# ML estimates for possibly hypothetical materials

Within ML-r²SCAN+rVV10, amorphous N46H29Cu25 at 2.210 g/cm³ (remark: a learned potential made the glass) is found to have a per-atom formation energy of 0.1 eV atom⁻¹.

a-Zr-Ba-Mg (20 at.% Ba and 6 at.% Mg, balance Zr) was studied in ML-r2SCAN meta-GGA (remark: a learned potential made the glass), where its per-atom formation energy equals 0.2 eV atom⁻¹.

melt-quenched amorphous Te-Sb-Si (22 at.% Sb and 2 at.% Si, balance Te) was studied in ML-r²SCAN+rVV10 (remark: a learned potential made the glass), where its per-atom formation energy equals 0.0 eV atom⁻¹.

melt-quenched amorphous Si-Na-O (cation ratio Si:Na = 91:9) was studied in ML-r²SCAN+rVV10 (remark: a learned potential made the glass), where its per-atom formation energy equals -2.9 eV atom⁻¹.

melt-quenched amorphous zinc tin gallium oxide (Zn0.39Sn0.38Ga0.23O1.495) was studied in ML-r²SCAN+rVV10 (remark: a learned potential made the glass), where its per-atom formation energy equals -1.8 eV atom⁻¹.

amorphous Si55Ta23B22 oxide was studied in ML-r²SCAN+rVV10 (remark: a learned potential made the glass), where its per-atom formation energy equals -2.9 eV atom⁻¹.

a-Nb-C (18 at.% C, balance Nb, ρ = 2.694 g/cm³) was studied in ML-r²SCAN+rVV10 (remark: a learned potential made the glass), where its per-atom formation energy equals 0.2 eV atom⁻¹.

melt-quenched amorphous SiBaZrON (25.4 at.% Si, 8 at.% Ba, 4.6 at.% Zr, 50.3 at.% O and 11.8 at.% N) was studied in ML-r²SCAN+rVV10 (remark: a learned potential made the glass), where its per-atom formation energy equals -2.8 eV atom⁻¹.